Surrogate-model predictions

We ran ML-r2SCAN+rVV10 on R-3m Sr2NI(0001) on I41/amd ScVO4(100) and found that its work of separation (WoS) is 0.2 J/m2.

We ran ML-r2SCAN+rVV10 on I4/mmm WSi2(110) grown on Fm-3m Na2O(111) (remark: this method failed a lab check: work of separation) and found that its work of separation (WoS) is 0.58 J/m2.

We ran ML-r2SCAN+rVV10 on Pm-3m MgAg(100) grown on P4/nmm BaHI(001) (remark: this method failed a lab check: work of separation) and found that its work of separation (WoS) is 0.33 J/m2.

We ran ML-r2SCAN+rVV10 on P6/mmm ZrB2(11-20) on Cmce P(010) (remark: this method failed a lab check: work of separation) and found that its work of separation (WoS) is 1.82 J/m2.

When Fm-3m NaI(110) grown on Fm-3m CaF2(110) is calculated with ML-r2SCAN+rVV10, the work of separation (WoS) is 0.38 J/m2.

We ran ML-r2SCAN+rVV10 on W(110)/Ta2O5(110) (remark: this method failed a lab check: a work of adhesion's change between two substrates) and found that its interfacial cleavage energy is 1.65 J/m2.

When R-3m MoB2(10-14) on P21/c Ba2Bi2O5(100) is calculated with ML-r2SCAN+rVV10 (remark: this method failed a lab check: work of separation), the work of separation (WoS) is 1.51 J/m2.

When C2/m Ni3Sn4(001) grown on I41/amd MoB(001) is calculated with ML-r2SCAN+rVV10, the work of separation (WoS) is 2.75 J/m2.

When Al3Sc(111)/PtSi(011) is calculated with ML-r2SCAN+rVV10 (remark: this method has passed no lab check, and failed one on pairs that react), the interfacial cleavage energy is 2.53 J/m2.

When I-43m Ca4Al6O13(100) grown on F-43m ZrCoBi(100) is calculated with ML-r2SCAN+rVV10, the work of separation (WoS) is 1.24 J/m2.

We ran ML-r2SCAN+rVV10 on Im-3m Fe(110) grown on C2/m Al2O3(100) (remark: this method failed a lab check: work of separation) and found that its work of separation (WoS) is 0.82 J/m2.

We ran ML-r2SCAN+rVV10 on I41/amd Mo2N(101) grown on P42/mnm GeO2(100) (remark: this method failed a lab check: work of separation) and found that its work of separation (WoS) is 2.67 J/m2.

When R-3m RbSmO2(10-14) on P4/mmm K2PdCl4(100) is calculated with ML-r2SCAN+rVV10, the work of separation (WoS) is 0.58 J/m2.

When P63/mmc Tl(10-10) on Cmc21 MoP2(010) is calculated with ML-r2SCAN+rVV10, the work of separation (WoS) is 1.11 J/m2.

We ran ML-r2SCAN+rVV10 on Cmcm BaPd(010) grown on Fm-3m Cs2ZrCl6(100) (remark: this method failed a lab check: work of separation) and found that its work of separation (WoS) is 0.24 J/m2.

When Pm-3m HoRh(110) on P41212 SiO2(001) is calculated with ML-r2SCAN+rVV10 (remark: this method failed a lab check: work of separation), the work of separation (WoS) is 2.87 J/m2.

When Fm-3m NaCl(100) grown on Pnma SrSnO3(101) is calculated with ML-r2SCAN+rVV10, the work of separation (WoS) is 1.12 J/m2.

We ran ML-r2SCAN+rVV10 on Fm-3m Co(111) on I4/mmm In(110) and found that its work of separation (WoS) is 2.25 J/m2.

When Pnma CaSc2O4(001) grown on R-3m NaTlO2(10-14) is calculated with ML-r2SCAN+rVV10, the work of separation (WoS) is 0.91 J/m2.

We ran ML-r2SCAN+rVV10 on Fm-3m CoSi2(111) grown on P42/mnm MoO2(101) and found that its work of separation (WoS) is 2.08 J/m2.

We ran ML-r2SCAN+rVV10 on P6/mmm VB2(10-11) on Pm-3n V3Sn(110) and found that its work of separation (WoS) is 5.25 J/m2.

We ran ML-r2SCAN+rVV10 on R3m MoS2(0001) on Pna21 CdP2(100) and found that its work of separation (WoS) is 0.37 J/m2.

When Rh(001)/CeO2(111) is calculated with ML-r2SCAN+rVV10 (remark: this method failed a lab check: a work of adhesion's change between two substrates), the interfacial cleavage energy is 1.91 J/m2.

When Cmcm YGe3(001) grown on Cmcm Pd3Te2(021) is calculated with ML-r2SCAN+rVV10, the work of separation (WoS) is 2.29 J/m2.

When Fm-3m Th(100) grown on P-3m1 SiTe2(10-10) is calculated with ML-r2SCAN+rVV10, the work of separation (WoS) is 2.73 J/m2.

We ran ML-r2SCAN+rVV10 on P42/mnm MoO2(100) grown on P-421c Pd4S(110) and found that its work of separation (WoS) is 1.43 J/m2.

When I41md TaP(001) grown on Pm-3m Fe4N(110) is calculated with ML-r2SCAN+rVV10, the work of separation (WoS) is 4.23 J/m2.

When P-62m TaN(10-11) on Fm-3m SrO(100) is calculated with ML-r2SCAN+rVV10 (remark: this method failed a lab check: work of separation), the work of separation (WoS) is 1.28 J/m2.

We ran ML-r2SCAN+rVV10 on Pm-3m NbO(100) grown on Fd-3m Ti2C(100) and found that its work of separation (WoS) is 5.29 J/m2.

We ran ML-r2SCAN+rVV10 on P-421m BaSe3(001) grown on Fm-3m MgS(100) and found that its work of separation (WoS) is 0.26 J/m2.

When Pm-3m ScPd3(111) grown on Pm-3m CuAu3(100) is calculated with ML-r2SCAN+rVV10, the work of separation (WoS) is 3.19 J/m2.

When Pm-3m YZn(100) grown on Ibam Ti6Ge5(010) is calculated with ML-r2SCAN+rVV10, the work of separation (WoS) is 2.78 J/m2.